Values estimated by a neural network for known or invented materials:

We ran ML-DFT-r2SCAN on Ca3TiO5 in I4/mcm and found that its electron polaron binding is 281 meV.
We ran ML-DFT-r2SCAN on Li8PuS6 in R-3 and found that its electron polaron binding is 163 meV.
When Fr2NaAlF6 in R-3m is calculated with ML-DFT-r2SCAN, the electron polaron binding is 145 meV.
We ran ML-DFT-r2SCAN on Rb3ZrF7 in Cm and found that its electron polaron binding is 205 meV.
We ran ML-DFT-r2SCAN on ZnAuON in Pmc21 and found that its electron polaron binding is 28 meV.
We ran ML-DFT-r2SCAN on Ca5Sn2N6 in C2/m and found that its electron polaron binding is 61 meV.
We ran ML-DFT-r2SCAN on Y2VO4(NpO4) in I-4m2 and found that its electron polaron binding is 263 meV.
We ran ML-r²SCAN+rVV10 and r²SCAN on Fr2Pr2PoSe3 in R-3m and found that its electron polaron binding is 34 meV.
We ran ML-r²SCAN+rVV10 and r²SCAN on MgIn2TeS3 in P1 and found that its electron polaron binding is 22 meV.
We ran ML-DFT-r2SCAN on Ba7CaPd2O12 in R32 and found that its electron polaron binding is 234 meV.
When Ca8AuBi5 in I-4 is calculated with ML-r²SCAN+rVV10 and r²SCAN, the electron polaron binding is 23 meV.
We ran ML-r²SCAN+rVV10 and r²SCAN on Sr2SiTe2S2 in P2_1/m and found that its electron polaron binding is 37 meV.
We ran ML-DFT-r2SCAN on RuSe2 (ruthenium diselenide) in Pa-3 and found that its electron polaron binding is 6 meV.
We ran ML-r²SCAN+rVV10 and r²SCAN on HfI4 (hafnium iodide) in P3m1 and found that its electron polaron binding is 53 meV.
We ran ML-r²SCAN+rVV10 and r²SCAN on Rb2S in P63/mmc and found that its electron polaron binding is 56 meV.
We ran ML-DFT-r2SCAN on RbPO3 (rubidium polyphosphate) in Pnma and found that its electron polaron binding is 154 meV.
We ran ML-DFT-r2SCAN on LaAuSnTe3 in Cmcm and found that its electron polaron binding is 12 meV.
When Mg2ZnSiTe5As2S in I-42m is calculated with ML-r²SCAN+rVV10 and r²SCAN, the electron polaron binding is 12 meV.
When BiMg2InF6 in R3 is calculated with ML-DFT-r2SCAN, the electron polaron binding is 182 meV.
We ran ML-DFT-r2SCAN on Na4SiGeO6 in Cmc2_1 and found that its electron polaron binding is 157 meV.
When BaSrVHgSe5 in R3 is calculated with ML-DFT-r2SCAN, the electron polaron binding is 55 meV.
We ran ML-r²SCAN+rVV10 and r²SCAN on TlScSe2 in R-3m and found that its electron polaron binding is 44 meV.
We ran ML-DFT-r2SCAN on Pb2UO5 in C2/m and found that its electron polaron binding is 248 meV.
We ran ML-DFT-r2SCAN on CaIn2O4 (calcium indium oxide) in Pnma and found that its electron polaron binding is 92 meV.
When ZnSiP2 (zinc silicon diphosphide) in I-42d is calculated with ML-DFT-r2SCAN, the electron polaron binding is 10 meV.
We ran ML-DFT-r2SCAN on Mg6CdZnO8 in P4/mmm and found that its electron polaron binding is 128 meV.
We ran ML-DFT-r2SCAN on SrIn2SiBH5 in Cmc2_1 and found that its electron polaron binding is 34 meV.
When C30H34O2 in P-1 is calculated with ML-DFT-r2SCAN, the electron polaron binding is 118 meV.
We ran ML-r²SCAN+rVV10 and r²SCAN on Na2Rh2GeSe6 in C2/m and found that its electron polaron binding is 18 meV.
We ran ML-DFT-r2SCAN on La7Sc2In2N11 in C2 and found that its electron polaron binding is 79 meV.
We ran ML-DFT-r2SCAN on ZrTe2O8 in P2/c and found that its electron polaron binding is 137 meV.
We ran ML-DFT-r2SCAN on PrSeF in P4/nmm and found that its electron polaron binding is 46 meV.